These calculated values have been blurred a little, so none is exact

We ran approximate HSE06 on Hf on Ge's site next to interstitial H in α-quartz GeO2 (P3121) (remark: the host may rearrange around Hf_Ge–H_i(-1)) and found that its (1-/1+) CTL above the VBM is 4.69 eV.
We ran approximate HSE06 on F on O's site next to Ge on La's site in hexagonal La2O3 (P-3m1) (remark: the host may rearrange around F_O–Ge_La(-2)) and found that its (2-/0) CTL above the VBM is 4.27 eV.
When In on Hf's site next to Lu on Hf's site in monoclinic HfO2 (P21/c) is calculated with approximate HSE06 (remark: the host may rearrange around In_Hf–Lu_Hf(0)), the (2-/0) CTL above the VBM is 1.77 eV.
When a sulfur–tungsten divacancy (VS–VW) in tungstenite (WS2) (P6_3/mmc, #194) is calculated with approximate HSE06 (remark: a lower state of v_S–v_W(-1) may be missing), the (1-/0) CTL above the VBM is 0.27 eV.